Throughout this document, values are a machine-learned model's estimates of what the named functional would produce, not calculations or measurements. Some random noise has been added.

Property: binding energy (separated minus paired, all defects neutral); system: H at a site normally held by S as a nearest neighbour of the Mn-on-W substitution in monolayer WS2; ML-estimated HSE06 value: 1.32 eV.
The short answer is that the ML-estimated r2SCAN interface segregation energy for Se on a host lattice site in the interfacial region of LaTe (relaxed from COD 4344351)/SiGe(001) (remark: an idealized interface) is -1.7 eV.
Here the defect-pair binding energy (all species neutral, positive for attraction) for substitutional H on the Si site with Nb occupying one Si site as its nearest neighbour in SiGe is given by ML-estimated HSE06 as about 2.11 eV.
System: In(101) in contact with Hf-ended orthorhombic perovskite-type SrHfO3(101) across an interface containing B at 12.8 atoms per nm² (remark: this method failed a lab check: a work of adhesion's change between two substrates); functional: ML-estimated r2SCAN+rVV10; relaxed work of separation: 1.1 J/m².
When a single Hf interstitial with the vanadium interstitial as its nearest neighbour in zinc-blende GaP is treated with ML-estimated HSE06, the pair stabilization energy (energy saved by combining two neutral defects into a neutral complex) is 1.8 eV.
The predicted total association energy (energy released when the vacancy and all dopants come together, all species neutral) for a complex of one vacancy and three Se and one Si on adjoining lattice sites in germanium, using ML-estimated HSE06, is about 6.1 eV.
